Estimated by a model fitted to DFT

{"compound": "polar orthorhombic HfO2", "space_group": "Pca2_1", "system": "complex formed by O-site C and Hf-site Fe", "method": "ML-predicted HSE06 hybrid DFT", "remark": "shallow levels aren't counted", "(−/3−) defect level above the top of the valence band [eV]": 3.75}
{"compound": "anatase TiO2", "space_group": "I41/amd", "system": "Cl on O's site next to Lu on Ti's site", "method": "surrogate HSE06 hybrid DFT", "association energy (positive if bound) for Cl_O^7+ + Lu_Ti^0 -> (Cl_O–Lu_Ti)^7+ [eV]": 0.12}
{"compound": "3C-SiC", "system": "complex formed by Si-site P and a Si-site vacancy", "method": "ML-estimated HSE06 hybrid DFT", "association energy (positive if bound) for neutral defects [eV]": 1.54}
{"compound": "HfSiO4", "space_group": "I4_1/amd", "system": "complex formed by Hf-site Al and Hf-site Mo", "method": "ML-HSE06 hybrid DFT", "remark": "shallow levels aren't counted", "(2−/3−) defect level above the top of the valence band [eV]": 6.63}
{"compound": "alpha-quartz SiO2", "space_group": "P3_221", "system": "complex formed by O-site S and vanadium in an interstitial position", "method": "ML-predicted HSE06 hybrid DFT", "association energy (positive if bound) for S_O^0 + vanadium_i^- -> (S_O–vanadium_i)^- [eV]": 0.82}
{"compound": "ZnS", "space_group": "F-43m", "system": "Zr migration by the interstitial mechanism, zinc-blende, charge +2", "method": "ML-HSE06 hybrid DFT", "migration barrier [eV]": 1.42}
{"compound": "α-Al2O3", "space_group": "R-3c", "system": "N on O's site next to interstitial vanadium (V, which isn't a vacancy)", "method": "ML-predicted HSE06 hybrid DFT", "association energy (positive if bound) for neutral defects [eV]": 4.52}
{"compound": "Si-I", "system": "complex formed by Cr in an interstitial position and F in an interstitial position", "method": "surrogate HSE06 hybrid DFT", "remark": "shallow levels aren't counted", "(2+/0) defect level above the top of the valence band [eV]": 0.24}